A fitted model's guesses for real and hypothetical materials (not first-principles results)

crystal  symmetry  case  theory  remark  result
RbK2RhTe4  Pnma  -  ML-r²SCAN  -  electronic permittivity by r2SCAN 9.1
Zr2HfCa3N6  C2/m  Er atom occupying a Hf lattice site, in the growth that favours it most  ML-r2SCAN with HSE06 band edges  further charges may be stable  formation energy with Fermi level in mid gap 0.79 eV